crystal & theory & remark & work of separation [J/m²] \\
\hline
P63/mmc La(0001) on Pnma LaBO3(101) & ML-r2SCAN+rVV10 & this method failed a lab check & 1.05 \\
P42/mnm MgSb2O6(100) on Fm-3m TaC(100), fit 2 & ML-r2SCAN+rVV10 & this method failed a lab check & 2.22 \\
I4/mmm Bi2O2Se(112) on Cmcm FeAl6(001) & ML-r2SCAN+rVV10 & this method failed a lab check & 1.94 \\
film of TiS$_2$(0001) on Bi$_2$SiO$_5$(100) & ML-r2SCAN+rVV10 & this method failed a lab check & 0.36 \\
I41/amd ZrSiO4(110) on I4/mmm Ba2ZnN2(101) & ML-r2SCAN+rVV10 & this method failed a lab check & 0.47 \\
film of WN(0001) on BaSnO$_3$(110) & ML-r2SCAN+rVV10 & this method failed a lab check & 3.43 \\
P-62m Pd2Si(10-10) on Pm-3m Pd3Sn(111) & ML-r2SCAN+rVV10 & this method failed a lab check & 3.07 \\
film of Li$_2$Te(111) on PtS(100) & ML-r2SCAN+rVV10 & this method failed a lab check & 1.11 \\
film of Ti$_3$SiC$_2$(0001) on AuSn(0001) & ML-r2SCAN+rVV10 & this method failed a lab check & 3.56 \\
film of MnTiO$_3$(01$\bar{1}$2) on Nb$_2$O$_5$(100) & ML-r2SCAN+rVV10 & this method failed a lab check & 2.41 \\
film of ZnSnF$_6$(01$\bar{1}$2) on PaN(100) & ML-r2SCAN+rVV10 & this method failed a lab check & 2.73 \\
film of Ge(110) on GeAsSe(001) & ML-r2SCAN+rVV10 & this method failed a lab check & 0.40 \\
film of CrBr$_3$(0001) on BiTaO$_4$(110) & ML-r2SCAN+rVV10 & this method failed a lab check & 0.21 \\
film of rhombohedral LaAlO$_3$(10$\bar{1}$4) on Na$_3$AgO$_2$(110) & ML-r2SCAN+rVV10 & this method failed a lab check & 1.38 \\
film of KPrS$_2$(10$\bar{1}$4) on MgAl$_2$O$_4$(100) & ML-r2SCAN+rVV10 & this method failed a lab check & 1.30 \\
film of MoN(10$\bar{1}$1) on Ta$_2$Ni(101) & ML-r2SCAN+rVV10 & this method failed a lab check & 5.10 \\